# A fitted model's guesses for known or invented materials (not simulated directly)

We ran ML-r2SCAN on Ca2SbF in C2/m and found that its net spin moment is 0.000 Bohr magnetons per atom.
We ran ML-r2SCAN+rVV10 on Ti(SeO3)2 in P2_1/c and found that its net spin moment is 0.000 Bohr magnetons per atom.
When CeTeSe in Immm is calculated with ML-optB88-vdW, the net spin moment is 0.008 Bohr magnetons per atom.
When DyTi7W2Au6 in P2/m is calculated with ML-r2SCAN (remark: 4f moments left out), the net spin moment is 0.001 Bohr magnetons per atom.
When Mg2ZnBi2RuO12 in P2_1/c is calculated with ML-r2SCAN+U, the net spin moment is 0.000 Bohr magnetons per atom.
We ran ML-r2SCAN on Mo36Cu19 in C2/m and found that its net spin moment is 0.000 Bohr magnetons per atom.
When Ca5U2Pt5W3O30 in Cmc21 is calculated with ML-r2SCAN, the net spin moment is 0.000 Bohr magnetons per atom.
When Cs4KBiWO3 in Cmc2_1 is calculated with ML-r2SCAN+rVV10, the net spin moment is 0.000 Bohr magnetons per atom.
We ran ML-r2SCAN on Ho2Ru2SnC in Immm (remark: 4f moments left out) and found that its net spin moment is 0.000 Bohr magnetons per atom.
When Ba4GeSb in I4mm is calculated with ML-r2SCAN+rVV10, the net spin moment is 0.085 Bohr magnetons per atom.
We ran ML-HSE06 on C11H15N5O3 in P-1 and found that its net spin moment is 0.001 Bohr magnetons per atom.
We ran ML-r2SCAN+rVV10 on Zn4Al4Sb3AsTe4 in Pm and found that its net spin moment is 0.000 Bohr magnetons per atom.
When Ag2F5 in C2/c is calculated with ML-r2SCAN, the net spin moment is 0.000 Bohr magnetons per atom.
When Y2V2Al2C in C2/m is calculated with ML-r2SCAN, the net spin moment is 0.001 Bohr magnetons per atom.
When Na4SeO4 in I-4 is calculated with ML-HSEsol, the net spin moment is 0.000 Bohr magnetons per atom.
When Mg2Ga6Sn in Imm2 is calculated with ML-r2SCAN, the net spin moment is 0.000 Bohr magnetons per atom.